Output of a DFT surrogate for possibly hypothetical materials (not simulated directly).

an ML model of a dielectric-dependent hybrid+SOC gives the LaGaO3/SrHfO3 heterojunction (substrate: BaZr0.75Sn0.25O3(001)) (remark: this method failed a lab check) a hole barrier from the first layer into the second of 0.56 eV. an ML model of a dielectric-dependent hybrid+SOC gives the β-AlGa0.5In0.5O3/β-Ga0.5Al1.5O3 heterojunction (substrate: β-AlGaO3(001)) (remark: this method failed a lab check) a hole barrier from the first layer into the second of 0.48 eV. an ML model of a dielectric-dependent hybrid+SOC predicts that the PbTi0.25Zr0.75O3/AgNbO3 heterojunction (substrate: NdScO3(001)) (remark: this method failed a lab check) has a hole barrier from the first layer into the second of 0.09 eV. an ML model of a dielectric-dependent hybrid+SOC gives LaGa0.25In0.75O3/KTaO3 on CaHfO3(001) (remark: this method failed a lab check) a hole barrier from the first layer into the second of 0.28 eV. an ML model of a dielectric-dependent hybrid+SOC gives the β-Ga1.75In0.25O3/β-Al0.25In0.25Ga1.5O3 heterojunction (substrate: β-Al0.75Ga1.25O3(−201)) (remark: this method failed a lab check) a hole barrier from the first layer into the second of 0.02 eV. an ML model of a dielectric-dependent hybrid+SOC predicts that the β-Al1.25In0.25Ga0.5O3/β-Ga1.25Al0.75O3 heterojunction (substrate: β-Al0.25Ga1.75O3(001)) (remark: this method failed a lab check) has a hole barrier from the first layer into the second of -0.15 eV. an ML model of a dielectric-dependent hybrid+SOC predicts that the β-Ga2O3/β-In0.5Al1.5O3 heterojunction (substrate: β-In0.25Ga1.75O3(−201)) (remark: this method failed a lab check) has a hole barrier from the first layer into the second of 0.14 eV. an ML model of a dielectric-dependent hybrid+SOC gives La0.5Y0.5Al0.75In0.25O3/AgNbO3 on Ca0.5Pb0.5HfO3(001) (remark: this method failed a lab check) a hole barrier from the first layer into the second of -0.99 eV. an ML model of a dielectric-dependent hybrid+SOC gives PbTiO3/Sr0.5Pb0.5TiO3 on CaTiO3(001) (remark: this method failed a lab check) a hole barrier from the first layer into the second of -0.02 eV. an ML model of a dielectric-dependent hybrid+SOC predicts that NaTaO3/KTaO3 on LaScO3(001) (remark: this method failed a lab check) has a hole barrier from the first layer into the second of 0.01 eV. an ML model of a dielectric-dependent hybrid+SOC predicts that β-Al1.5In0.5O3/β-Al0.75Ga1.25O3 on β-Al0.5Ga1.5O3(001) (remark: this method failed a lab check) has a hole barrier from the first layer into the second of -0.13 eV. an ML model of a dielectric-dependent hybrid+SOC gives the NaSbO3/SrGeO3 heterojunction (substrate: Na0.5Ag0.5SbO3(001)) (remark: this method failed a lab check) a hole barrier from the first layer into the second of -0.94 eV.